According to ML-r2SCAN+rVV10, a (213)-oriented surface of LiZnAsSe4 (space group No. 82) has a valence band maximum below the vacuum level of 5.8 eV.

According to ML-r2SCAN+rVV10, a film of Ir (001) on N-terminated antiperovskite-type Ti3AlN (111) (remark: this method failed a lab check) has an interfacial cleavage energy of 5.4 J m-2.

At the ML-r2SCAN level, GeBi4S8 (space group No. 147) shows a high-frequency dielectric constant of 10.

According to ML-HSE06, the (90-2) surface of La4Al2O9 (space group P21/c) (from the bulk band edges) has a valence band maximum below the vacuum level of 6.3 eV.